# Machine-learning estimates for known or invented materials

1. amorphous Cu-Zr alloy (16 at.% Zr, balance Cu): ML-r2SCAN (remark: a learned potential made the glass) density 8.4 g/cm³
2. a-HfAlON (26.4 at.% Hf, 15.5 at.% Al, 22.1 at.% O and 36 at.% N): ML-r²SCAN+rVV10 (remark: a learned potential made the glass) density 8.1 g/cm³
3. a-Se-Ag (14 at.% Ag, balance Se): ML-r²SCAN+rVV10 (remark: a learned potential made the glass) density 5.1 g/cm³
4. a-Te-Ta (21 at.% Ta, balance Te): ML-r²SCAN+rVV10 (remark: a learned potential made the glass) density 6.5 g/cm³
5. a-Te-P-Ge (36 at.% P and 23 at.% Ge, balance Te): ML-r²SCAN+rVV10 (remark: a learned potential made the glass) density 4.7 g/cm³
6. amorphous silicon yttrium zirconium oxide (Y/(Si+Y+Zr) = 0.25, Zr/(Si+Y+Zr) = 0.13): ML-r²SCAN+rVV10 (remark: a learned potential made the glass) density 3.5 g/cm³
7. amorphous silicon strontium oxide (Si<sub>0.79</sub>Sr<sub>0.21</sub>O<sub>1.79</sub>): ML-r²SCAN+rVV10 (remark: a learned potential made the glass) density 2.8 g/cm³
8. a-Ag-Sb (49 at.% Sb, balance Ag): ML-r²SCAN+rVV10 (remark: a learned potential made the glass) density 7.6 g/cm³
9. amorphous Co-B-Zr-Hf alloy (26 at.% B, 15 at.% Zr and 7 at.% Hf, balance Co): ML-r2SCAN (remark: a learned potential made the glass) density 8.5 g/cm³
10. amorphous aluminum tin tungsten oxide (Sn/(Al+Sn+W) = 0.24, W/(Al+Sn+W) = 0.18): ML-r²SCAN+rVV10 (remark: a learned potential made the glass) density 5.0 g/cm³
11. amorphous Al48Si27Mg25 oxide: ML-r²SCAN+rVV10 (remark: a learned potential made the glass) density 2.9 g/cm³
12. amorphous lanthanum hafnium tellurium lead oxide (Hf/(La+Hf+Te+Pb) = 0.36, Te/(La+Hf+Te+Pb) = 0.09, Pb/(La+Hf+Te+Pb) = 0.05): ML-r²SCAN+rVV10 (remark: a learned potential made the glass) density 7.3 g/cm³
13. amorphous calcium yttrium oxide (Ca<sub>0.9</sub>Y<sub>0.1</sub>O<sub>1.05</sub>): ML-r²SCAN+rVV10 (remark: a learned potential made the glass) density 3.1 g/cm³
14. amorphous tantalum strontium oxide (Ta<sub>0.84</sub>Sr<sub>0.16</sub>O<sub>2.26</sub>): ML-r²SCAN+rVV10 (remark: a learned potential made the glass) density 7.2 g/cm³
15. a-ZrAlON (26.8 at.% Zr, 9.9 at.% Al, 52.5 at.% O and 10.7 at.% N): ML-r²SCAN+rVV10 (remark: a learned potential made the glass) density 5.0 g/cm³
16. amorphous silicon aluminum zirconium oxide (Al/(Si+Al+Zr) = 0.23, Zr/(Si+Al+Zr) = 0.14): ML-r²SCAN+rVV10 (remark: a learned potential made the glass) density 2.8 g/cm³